Surrogate-model predictions

Task: estimate the surrogate HSE06 result for S at an O site beside N in place of one O atom in HfSiO4 (space group I41/amd).
Answer: charge-neutral pair binding energy 0.38 eV

Task: estimate the estimated HSE06 result for the V_Hf-V_Zr pair in HfZrO4 (space group Pc) (an ordered alloy).
Answer: charge-neutral pair binding energy 1.33 eV

Task: estimate the ML-predicted HSE06 result for C occupying one Al site next to an extra Cl atom between lattice sites in α-Al2O3.
Answer: binding energy (positive if they attract) (C_Al(+1) + Cl_i(0) → C_Al–Cl_i(+1)) 2.07 eV

Task: estimate the ML-predicted HSE06 result for a complex of Li on the Sn site and Sb on the Sn site in rutile SnO2.
Answer: binding energy (Fermi level at the valence band's top) -0.01 eV

Task: estimate the estimated HSE06 result for the Ag_Si-F_O pair in alpha-quartz SiO2 (space group P3221).
Answer: complex binding energy, Ag_Si(0) + F_O(+1) → Ag_Si–F_O(+1) 2.06 eV

Task: estimate the ML-predicted HSE06 result for Hf substituting for Ga paired with Mo substituting for Ga at nearest-neighbour distance in β-Ga2O3.
Answer: binding energy associated with Hf_Ga(+1) + Mo_Ga(+2) → Hf_Ga–Mo_Ga(+3) -0.69 eV

Q: What does ML-estimated HSE06 give for substitutional Mg on the Si site and the Be_Si substitutional defect side by side in β-Si3N4?
A: The binding energy in the neutral charge state is 1.29 eV.

Q: What does ML-estimated HSE06 give for the Cu vacancy and Al substituting for Cu side by side in Cu2O (space group Pn-3m)?
A: The equilibrium binding energy at mid-gap is 1.58 eV.

Q: What does surrogate HSE06 give for Se at an O site beside Fe replacing a Ce atom in ceria (CeO2)?
A: The binding energy (positive if they attract) (between neutral defects) is 1.37 eV.

Q: What does ML-estimated HSE06 give for Te on O's site next to interstitial F in rock-salt MgO?
A: The binding energy (positive if they attract) (Fermi level at mid-gap) is 0.58 eV.

Q: What does ML-predicted HSE06 give for a complex of substitutional Sn on the Sc sublattice and a missing O atom in cubic Sc2O3 (space group Ia-3)?
A: The binding energy of the +3 complex is -0.45 eV.

Q: What does ML-HSE06 give for N at an As site beside Cl on the As site in zinc-blende AlAs?
A: The binding energy (Fermi level at the valence band's top) is 0.2 eV.

Q: What does ML-estimated HSE06 give for Al replacing a Si atom next to a Mn interstitial in SiGe, ordered as zinc blende (the real alloy is random)?
A: The reaction energy gain for Al_Si(-1) + Mn_i(+2) → Al_Si–Mn_i(+1) is 0.88 eV.

Task: estimate the surrogate HSE06 result for a complex of Mg occupying one Ga site and a single Cl atom replacing N at nearest-neighbour separation in wurtzite GaN.
Answer: binding energy of the pair in charge state +1 1.37 eV

Q: What does estimated HSE06 give for substitutional Ge on the Si site directly beside an interstitial Cr atom in 4H-SiC?
A: The pair binding energy at total charge +2 is -0.03 eV.

Task: estimate the ML-predicted HSE06 result for I on O's site next to Nb on Hf's site in polar orthorhombic HfO2.
Answer: neutral binding energy 1.74 eV

Task: estimate the ML-HSE06 result for S on C's site next to interstitial F in diamond.
Answer: pair binding energy for a Fermi level at mid-gap 2.56 eV

Task: estimate the estimated HSE06 result for the 1NN complex of K on the La sublattice with Ag occupying one La site in rhombohedral LaAlO3 (space group R-3c).
Answer: binding energy (positive if they attract) (Fermi level at the conduction band's bottom) -0.36 eV

Task: estimate the estimated HSE06 result for Ag on Si's site next to P on Si's site in silicon.
Answer: binding energy in the neutral charge state 1.51 eV

Q: What does ML-HSE06 give for a H_i interstitial beside Sn on the Zn site in InGaZnO4 (space group P2/m) (an ordered alloy)?
A: The pair binding energy (Sn_Zn(+1) + H_i(+1) + e⁻ → Sn_Zn–H_i(+1)) is -0.11 eV.

Task: estimate the estimated HSE06 result for one Zn atom in place of a host Sn atom in the first coordination shell of W substituting for Sn in alpha-SnO (space group P4/nmm).
Answer: binding energy (attraction positive) for W_Sn(+2) + Zn_Sn(-1) → W_Sn–Zn_Sn(+1) 0.72 eV

Q: What does ML-HSE06 give for a complex of B substituting for Si and one Be atom in place of a host Si atom at nearest-neighbour separation in sinoite (Si2N2O)?
A: The energy released by the reaction B_Si(+1) + Be_Si(0) → B_Si–Be_Si(+1) is 1.35 eV.

Q: What does ML-HSE06 give for gallium in place of one nitrogen atom next to sulfur replacing a nitrogen atom in h-BN?
A: The binding energy for Ga_N(-2) + S_N(+1) → Ga_N–S_N(-1) is 2.28 eV.

Q: What does ML-HSE06 give for the Se_S-Se_S pair in bulk 2H-WS2?
A: The energy released by the reaction Se_S(0) + Se_S(0) → Se_S–Se_S(0) is -0.1 eV.

Q: What does ML-estimated HSE06 give for a complex of carbon substituting for oxygen and an iron interstitial in bixbyite In2O3 (space group Ia-3)?
A: The charge-neutral pair binding energy is 1.06 eV.

Q: What does ML-estimated HSE06 give for one Zn atom in place of a host Al atom immediately neighbouring Ni at an interstitial site in wurtzite AlN?
A: The binding energy of the +1 complex is 1.62 eV.

Q: What does ML-HSE06 give for the nearest-neighbour configuration of Sn substituting for Zr and Zn at a site normally held by Zr in monoclinic ZrO2?
A: The binding energy (positive if they attract) (Sn_Zr(0) + Zn_Zr(0) → Sn_Zr–Zn_Zr(0)) is 0.31 eV.

Task: estimate the ML-estimated HSE06 result for Nb on the Zn site next to the Te vacancy in ZnTe (space group F-43m).
Answer: binding energy in the neutral charge state 0.6 eV

Task: estimate the ML-estimated HSE06 result for Al on Zr's site next to Ge on Zr's site in zircon, ZrSiO4.
Answer: charge-conserving binding energy for Al_Zr(0) + Ge_Zr(0) → Al_Zr–Ge_Zr(0) 0.28 eV

Q: What does surrogate HSE06 give for As on the La sublattice paired with interstitial H at nearest-neighbour distance in hexagonal La2O3?
A: The complex binding energy for total charge -3 is 0.8 eV.

Task: estimate the ML-estimated HSE06 result for Te substituting for As immediately neighbouring interstitial Co in CuAu-I ordered InGaAs2 (an ordered alloy).
Answer: pair binding energy (Te_As(+1) + Co_i(+1) → Te_As–Co_i(+2)) -0.3 eV

Task: estimate the estimated HSE06 result for Re on Mo's site next to interstitial Mn in bulk 2H-MoS2.
Answer: binding energy of the pair in charge state 0 0.54 eV